Values estimated by a neural network for real and hypothetical materials (not calculations).

When amorphous bismuth silicon tungsten oxide (Bi$_{0.41}$Si$_{0.32}$W$_{0.27}$O$_{2.065}$) is calculated with ML-r2SCAN (remark: a learned potential made the glass), the low-frequency dielectric constant is 13.3.

We ran ML-r2SCAN on O and C on each other's sites in FrYC$_{2}$O$_{6}$ (C2/c, no. 15) (charge: 0) and found that its E$_{f}$ (close antisite pair) is 8.07 eV.

When InRu$_{4}$Ni$_{3}$ (R$\bar{3}$m, no. 166) is calculated with ML-r2SCAN, the ω$_{p}$ is 3.68 eV.

We ran ML-r2SCAN with HSE06 band edges on Fe3Pt on Ge(001) (remark: this method failed a lab check) and found that its n-type barrier height is 0.58 eV.